amorphous Ga0.8Si0.2O1.16N0.29 on monolayer MoTe2 by ML-r2SCAN with hybrid band edges (remark: a learned potential made the glass; this method failed a lab check) → electron barrier -0.06 eV
amorphous Ti0.8Y0.2O1.9 on 4H-SiC by ML-r2SCAN with hybrid band edges (remark: a learned potential made the glass; this method failed a lab check) → electron barrier -0.41 eV
La0.6Ga0.4O1.09N0.27 gate dielectric on GaAs by ML-r2SCAN with hybrid band edges (remark: a learned potential made the glass; this method failed a lab check) → electron barrier 1.34 eV
DyO1.29N0.14 gate dielectric on 3C-SiC by ML-r2SCAN with hybrid band edges (remark: a learned potential made the glass; this method failed a lab check; 4f levels left out) → electron barrier 2.23 eV
TbTaO4 gate dielectric on GaAs by ML-r2SCAN with hybrid band edges (remark: a learned potential made the glass; this method failed a lab check; 4f levels left out) → electron barrier 1.70 eV
amorphous Be0.8Y0.2O1.1 on Si3Ge by ML-r2SCAN with hybrid band edges (remark: a learned potential made the glass; this method failed a lab check) → electron barrier 2.73 eV
HfO1.22N0.52 gate dielectric on MoS2 monolayer by ML-r2SCAN with hybrid band edges (remark: a learned potential made the glass; this method failed a lab check) → electron barrier 1.90 eV
Ge2N2O9 gate dielectric on WS2 monolayer by ML-r2SCAN with hybrid band edges (remark: a learned potential made the glass; this method failed a lab check) → electron barrier 0.74 eV